Surrogate-model predictions

surrogate HSE06 gives an O atom at an interstitial site beside Te at an O site in ferroelectric orthorhombic HfO2 a binding energy (positive if they attract) (Fermi level at the conduction band's bottom) of 0.56 eV.